Estimated by a model fitted to DFT

Task: estimate the ML-estimated r2SCAN+rVV10 result for Ba₂Nb₅O₉(001)/Ti₅Si₄(001).
Answer: separation work 2.1 J/m^2

Task: estimate the ML-estimated r2SCAN+rVV10 result for I41/a CaMoO4(112) on Fm-3m CaF2(111).
Answer: separation work 0.8 J/m^2

Task: estimate the ML-estimated r2SCAN+rVV10 result for MgAl₂Se₄(0001)/PbTe(100).
Answer: separation work 0.3 J/m^2

Task: estimate the ML-estimated r2SCAN+rVV10 result for YGa₂(10-11)/Mg₃NF₃(100) (remark: this method failed a lab check: work of separation).
Answer: separation work 0.8 J/m^2

Q: What does ML-estimated r2SCAN+rVV10 give for hexagonal MoS₂(0001)/VS₄(11-1)?
A: The separation work is 0.3 J/m^2.

Q: What does ML-estimated r2SCAN+rVV10 give for Im-3m Ta(110) on Fm-3m ZrO2(111) (remark: this method failed a lab check: work of separation)?
A: The separation work is 2.2 J/m^2.

Task: estimate the ML-estimated r2SCAN+rVV10 result for P63/m Nb3S4(11-20) on Pnma Cr3C(010).
Answer: separation work 3.2 J/m^2

Q: What does ML-estimated r2SCAN+rVV10 give for DyH₂(111)/Pt₅Se₄(001)?
A: The separation work is 2 J/m^2.